Output of a DFT surrogate for possibly hypothetical materials:

| formula | space group | functional | bulk modulus B [GPa] |
|---|---|---|---|
| Mn2Rh5InB2 | P4/mbm | ML-r²SCAN | 203 |